{"compound": "CaScRhO4", "space_group": "Imma", "system": "(101) surface, from the bulk band edges", "method": "ML-r²SCAN", "IP [eV]": 2.44}
{"compound": "Ag2CdSiTeS3", "space_group": "Cm", "method": "ML-r2SCAN+rVV10", "direction-averaged coefficient of linear thermal expansion (CLTE) at 300 K [×10⁻⁶ K⁻¹]": 6.4}
{"compound": "copper zirconium oxide (CuZr2O5)", "space_group": "Cc, no. 9", "method": "ML-HSE06, on the structure from r2SCAN", "HSE06 electronic dielectric constant": 4.52}
{"compound": "RbSnO(AsO4)", "space_group": "Pna2_1, no. 33", "system": "neutral point defect V_O, under oxygen-rich conditions", "method": "ML-r²SCAN", "formation energy E_f [eV]": 2.50}
{"compound": "RbPbVO4", "space_group": "P21/m", "method": "ML-r2SCAN, averaged at 300 K, over all directions", "mean hole effective mass mh* [mₑ]": 3.18}
{"compound": "LiHoSi7S9Br7", "space_group": "P-1, no. 2", "method": "ML-r2SCAN+D4", "Tr(κL)/3 of the isotopically pure material at 300 K (BTE, r2SCAN functional) [W/m-K]": 0.59}
{"compound": "Au2HfSb", "space_group": "R3m", "method": "ML-r²SCAN", "electrical resistivity at 300 K [μΩ·cm]": 59}
{"compound": "film of Ga(010) on MgF2(101)", "method": "ML-r2SCAN+rVV10 with HSE06 band edges", "electron Schottky barrier [eV]": 3.36}
{"compound": "amorphous HfSiO4/Lu3In interface, with 7 O/nm² at the interface", "method": "ML-r²SCAN", "remark": "a learned potential made the glass; this method failed a lab check", "effective workfunction Φ_eff [eV]": 3.69}
{"compound": "intermetallic TmRuZn", "space_group": "Imma, no. 74", "method": "ML-r²SCAN", "electrical resistivity at 300 K [μΩ·cm]": 27.9}
{"compound": "glassy 57.5Al2O3·37.8SiO2·4.7TiO2", "method": "ML-r²SCAN", "remark": "a learned potential made the glass", "E_form [eV atom⁻¹]": -3.07}
{"compound": "perovskite NdScO3(100) deposited on cubic Si(111)", "method": "ML-r2SCAN+rVV10 with HSE06 band edges", "remark": "4f levels left out", "Ev(NdScO3) - Ev(Si) [eV]": -3.71}
{"compound": "Be in Ti at 750 K", "method": "ML-r²SCAN", "segregation free energy at grain boundaries (ΔF_seg) [eV]": -0.38}
{"compound": "sodium mercury cobalt fluoride (Na2HgCoF8)", "space_group": "Cmmm, no. 65", "method": "ML-r²SCAN", "me* [mₑ]": 24.6}
{"compound": "K2Sr2VBiWO10", "space_group": "Pc, no. 7", "method": "ML-r²SCAN", "optical dielectric constant calculated with r2SCAN": 3.57}
{"compound": "glassy (B2O3)0.86(La2O3)0.14", "method": "ML-r2SCAN+rVV10", "remark": "a learned potential made the glass", "Young's modulus (Y) [GPa]": 51.6}